Machine-learning estimates, not calculations

film of L12 Ni3Si (100) on body-centered tetragonal In (110)
functional: ML-r2SCAN+rVV10
interfacial work of separation: 3.32 J/m²